- Nb13ZrN in P4/nmm, #129: ML-PBEsol atomic volume 16.9 A^3/atom
- ZrIn3PO in P2_1/m, #11: ML-r²SCAN atomic volume 22.5 A^3/atom
- Hf10Rh4Zn in I4/mmm: ML-r²SCAN atomic volume 19.0 A^3/atom
- KCsS in Pnma, #62: ML-rev-vdW-DF2 atomic volume 34.4 A^3/atom